Task: estimate the ML model of the study of adsorption in HSE06+D4 (starting from r2SCAN's structures) result for the (131) NbGaCo surface [Cmcm].
Answer: adsorption energy of O by HSE06+D4 -1.72 eV

Task: estimate the ML-r2SCAN+rVV10 with HSE06 band edges result for a film of Ag (001) on rhombohedral oxyfluoride-type YOF (0001).
Answer: electron barrier 2.90 eV

Q: What does ML-HSE06 hybrid DFT give for the (100) PbSO₃ surface [Pnma] (from the bulk band edges)?
A: The ionization energy is 7.13 eV.

Task: estimate the ML-r2SCAN+U result for Li2CoF4 [Imma].
Answer: energy of formation -2.81 eV/atom

Task: estimate the ML-HSE06 hybrid DFT result for Sr_Ba in BaO [P6₃/mmc] (remark: further charges may be stable).
Answer: transition level above valence band (+1/0) 0.18 eV

Q: What does ML-DFT (PBEsol) give for the (011) InNb₃S₉ surface [P2₁]?
A: The ionization energy is 5.56 eV.

Q: What does ML-HSE06 hybrid DFT give for pyrochlore Tl₂Mn₂O₇?
A: The electronic permittivity is 7.72.

Task: estimate the ML-r2SCAN+rVV10 with HSE06 band edges result for the cubic Li (100)/trigonal Ag₂BaS₂ (101̄1) contact (remark: this method failed a lab check).
Answer: electron barrier -0.13 eV

Q: What does ML-r2SCAN with HSE06's shift give for a-Hf₀.₃₈Ta₀.₃₂Ge₀.₁₆Zr₀.₁₄Ox (remark: a learned potential made the glass; this method failed a lab check)?
A: The estimated Tauc gap is 4.96 eV.

Task: estimate the ML-r2SCAN meta-GGA result for the Cd₂SeTe (001)/MoN interface.
Answer: interface energy -2.26 J/m²

Task: estimate the ML-HSE06 hybrid DFT result for Cs₂CdH₂F₂ [P2₁/m].
Answer: electronic permittivity 2.59

Task: estimate the ML-r2SCAN+rVV10 result for a-Al–Ta–S (46 at.% Al, 12 at.% Ta and 42 at.% S) (remark: a learned potential made the glass).
Answer: Young's modulus 81 GPa

Q: What does ML-r2SCAN meta-GGA give for Cu2As on AlN(10-10)?
A: The interface energy is 1.82 J/m².

Q: What does an ML model of an optimally tuned hybrid with spin-orbit coupling give for Ag₄Rb₂MgV₂O₈Te [P3̄m1]?
A: The estimated band gap is 3.00 eV.

Task: estimate the ML-r2SCAN meta-GGA result for a Ru₃Sr gate on ZrO₂, with 4.5 O/nm² at the interface (remark: a learned potential made the glass).
Answer: unrelaxed work of separation 2.85 J/m²

Task: estimate the ML-r2SCAN+rVV10 result for Ta(110) on CoSi2(111) (fluorite structure) (remark: this method failed a lab check).
Answer: work of separation 4.54 J/m²